Estimated by a model fitted to DFT

ML-predicted r2SCAN+rVV10 gives Bi (01-12) on top of IrGe (101) a W_sep of 1.7 J/m^2.